Within ML-DFT-HSE06, melt-quenched amorphous (Y2O3)0.71(Al2O3)0.19(Ga2O3)0.1 (remark: a learned potential made the glass) is found to have a predicted band gap Eg including band-tail states of 4.90 eV.
melt-quenched amorphous 34.9Y2O3·23.8Ta2O5·41.3SiO2 was studied in ML-DFT-HSE06 (remark: a learned potential made the glass), where its predicted band gap Eg including band-tail states equals 5.14 eV.
Within ML-DFT-r2SCAN, amorphous Mg48Si35Sc17 oxide (remark: a learned potential made the glass) is found to have a predicted band gap Eg including band-tail states of 4.27 eV.
Within ML-DFT-HSE06, melt-quenched amorphous Al0.79Si0.21O1.376N0.153 (remark: a learned potential made the glass) is found to have a predicted band gap Eg including band-tail states of 4.62 eV.
Within ML-r2SCAN+D3, amorphous As32Ga10Se28La30 (remark: a learned potential made the glass) is found to have a predicted energy gap excluding band tails of 2.05 eV.
melt-quenched amorphous 78.8SiO2·11.5La2O3·9.7Al2O3 was studied in ML-DFT-r2SCAN (remark: a learned potential made the glass), where its predicted band gap Eg including band-tail states equals 4.41 eV.
Within ML-DFT-r2SCAN, amorphous As87Ta13 oxide (remark: a learned potential made the glass) is found to have a predicted band gap Eg including band-tail states of 3.29 eV.
melt-quenched amorphous 57.1SiO2·22.9Y2O3·20La2O3 was studied in ML-DFT-HSE06 (remark: a learned potential made the glass), where its predicted band gap Eg including band-tail states equals 5.61 eV.